- PbHfO3/K0.5Na0.5Ta0.75Nb0.25O3 on AgTa0.25Sb0.75O3(001): an ML model of a dielectric-dependent hybrid + SOC (remark: this method failed a lab check) VBO (PbHfO3 relative to K0.5Na0.5Ta0.75Nb0.25O3) 1.05 eV
- PbGeO3(110) slab [P4mm]: ML-r²SCAN+rVV10 surface energy 0.96 J m-2
- ZrSiO4(100) (I4_1/amd) deposited on RuTe2(110) (Pa-3): ML-r²SCAN+rVV10 (remark: this method failed a lab check) W_sep 0.70 J m-2
- Cs2(OH)I [P2_1/m], F_{H}, at the allowed chemical potentials that minimize its formation energy: ML-r²SCAN with HSE06 band edges (remark: further charges may be stable) defect formation energy with E_F halfway between the VBM and CBM 1.55 eV
- monolayer MoTe2 on Ni(100): ML-r²SCAN+rVV10 with HSE06 band edges (remark: this method failed a lab check) E_c − E_F at the interface 0.71 eV
- Pa2Ru [I4/mcm]: ML-r²SCAN+rVV10 shear modulus G 32.0 GPa
- amorphous As18Sr82: ML-r²SCAN+rVV10 (remark: a learned potential made the glass) E 19.6 GPa
- amorphous Ga77Al20Mg3 oxynitride with 10% N: ML-r2SCAN (remark: a learned potential made the glass) form. energy -2.27 eV atom⁻¹
- SiC [P-6m2], V_{Si}, at the allowed chemical potentials that minimize its formation energy: ML-r²SCAN with HSE06 band edges (remark: further charges may be stable) defect formation energy with E_F halfway between the VBM and CBM 5.65 eV
- CuCd3Br8 [C2/m]: ML-r²SCAN+rVV10 hole mass 2.96 mₑ
- CsTaWO5F2 [P1]: ML-r²SCAN+rVV10 electron effective mass 1.22 mₑ
- BaAs2O6 [C2/c], H_{i}, at the allowed chemical potentials that minimize its formation energy: ML-r²SCAN with HSE06 band edges (remark: further charges may be stable) defect formation energy with E_F halfway between the VBM and CBM 0.45 eV
- LaMg6Al11Sn3Au4 [I4/mmm]: ML-r2SCAN α_V/3 at room temperature 14.3 ppm/K
- Y2C3Sb [P2_1/c]: ML-r²SCAN+rVV10 estimated energy band gap 0.00 eV
- BP(110)/TiSi interface: ML-r2SCAN interfacial energy 1.44 J m-2
- amorphous Zr83Si10Hf7 oxide: ML-r2SCAN (remark: a learned potential made the glass) static dielectric constant ε_0 21.4
- crystalline PdMo deposited on a-Al2O3, with 7 interfacial O atoms per nm²: ML-r2SCAN (remark: a learned potential made the glass) unrelaxed interfacial separation energy per unit area 1.77 J m-2
- Ba2NiZnLa2 [P-6m2]: ML-r2SCAN shear modulus G 7.3 GPa
- non-crystalline Si0.73Al0.23La0.04O0.99N0.58: an ML model of a learned potential ρ_mass 2.91 g/cm3
- Sr3CaHg4O8 [Pmc2_1]: ML-HSE06 estimated energy band gap 2.75 eV
- non-crystalline S35Ge28As25Se12: ML-r²SCAN+D3 (remark: a learned potential made the glass) estimated electronic band gap ignoring tail states 1.67 eV
- Ge/InAs0.625P0.375 on InP(001): ML-HSE06 + SOC (remark: this method failed a lab check) VBO (Ge relative to InAs0.625P0.375) 0.67 eV
- AgCoSe2 [R-3m]: ML-r²SCAN and r²SCAN+rVV10 total (electronic + ionic) dielectric constant 14.4
- Rb2HgS2(001) slab [Pbcn]: ML-r²SCAN+rVV10 surface energy 0.26 J m-2